Estimates for ideal, clean interfaces

## hexagonal Nb<sub>2</sub>GaC(0001)/hexagonal WS<sub>2</sub>(0001)
estimated r2SCAN+rVV10 results
remark: this method failed a lab check: work of separation
work of separation: 2.04 J/m²

## tetragonal Mo<sub>2</sub>N(101)/tetragonal HgCdTe<sub>2</sub>(100) [zincblende (110)]
estimated r2SCAN+rVV10 results
remark: this method failed a lab check: work of separation
work of separation: 2.19 J/m²

## R3m MoS2(0001) on Cmce P(010)
estimated r2SCAN+rVV10 results
work of separation: 0.31 J/m²

## face-centered cubic Pt(111)/face-centered cubic Rh(100)
estimated r2SCAN+rVV10 results
work of separation: 4.42 J/m²

## P4/mmm PdHg(110) on Fd-3m YNi2(111)
estimated r2SCAN+rVV10 results
work of separation: 2.83 J/m²

## tetragonal Ta<sub>5</sub>Si<sub>3</sub>(110)/cubic SrHg(111)
estimated r2SCAN+rVV10 results
work of separation: 2.15 J/m²

## body-centered cubic Nb(100)/chalcopyrite AgInTe<sub>2</sub>(001)
estimated r2SCAN+rVV10 results
remark: this method failed a lab check: work of separation
work of separation: 2.53 J/m²

## orthorhombic MgB4(100)/orthorhombic Ag2BaSnSe4(010)
estimated r2SCAN+rVV10 results
work of separation: 0.62 J/m²